Rough figures, taken from calculations and perturbed at random

crystal, space group, system, method, remark, result
monoclinic HfO2, P21/c, complex of a Sc_Hf substitution and a F_i interstitial, approximate HSE06, Sc_Hf–F_i(0) can rearrange into a lower defect; the host may rearrange around Sc_Hf–F_i(0); Sc_Hf–F_i can rearrange into a lower defect; the host may rearrange around F_i(0); F_i can rearrange into a lower defect, binding energy (positive if they attract) (Sc_Hf(0) + F_i(0) → Sc_Hf–F_i(0)) 1.09 eV
θ-Al2O3, -, Ga substituting for Al paired with substitutional Mg on the Al sublattice, approximate HSE06, -, transition level for 0/-1 relative to the VBM 0.42 eV
diamond, -, interstitial W in charge state 0, approximate HSE06, -, kinetic barrier to long-range diffusion (in all three dimensions) 4.09 eV
diamond-cubic Ge, Fd-3m, In on Ge's site next to In on Ge's site, approximate HSE06, -, binding energy in the neutral charge state -0.68 eV
wurtzite GaN, P63mc, H interstitial paired with the C-on-N substitution at nearest-neighbour distance, approximate HSE06, -, "binding energy, neutral complex from neutral partners 3.97 eV"
β-Ga2O3, -, V_Ga defect and a single Zn atom replacing Ga on neighbouring sites, approximate HSE06, Zn_Ga–v_Ga(-3) may not be converged; Zn_Ga–v_Ga can rearrange into a lower defect, E(0/-3) − E_VBM 1.92 eV
monoclinic ZrO2, -, 1NN complex of substitutional La on the Zr site with an empty O lattice site, approximate HSE06, -, +1/0 thermodynamic level (from VBM) 4.26 eV
wurtzite AlN, P63mc, Zr-on-Al substitution and the Zr-on-Al substitution side by side, approximate HSE06, -, binding energy (positive if they attract) (Fermi level at mid-gap) -0.57 eV
cubic BN, -, C_B substitution, approximate HSE06, -, transition level above valence band (+1/-1) 5.24 eV
HfZrO4, Pc, "nitrogen atom occupying an oxygen site next to scandium at a hafnium site, an ordered alloy", approximate HSE06, -, +3/+2 level relative to the VBM 1.53 eV
Si2N2O, -, "K atom at an interstitial site in charge state +1, orthorhombic", approximate r2SCAN, -, activation energy for migration (along [0 0 1]) 0.88 eV
4H-SiC, -, first-neighbour pair formed by one Ti atom in place of a host Si atom and F occupying one C site, approximate HSE06, -, ε(+1/0) referenced to the valence band edge 1.45 eV